# Neural-network predictions for materials that may not exist (not simulated directly)

Compound  Symmetry  Theory  Young's modulus [GPa]
CaTi3MnWO11  P21  ML-r2SCAN+U  213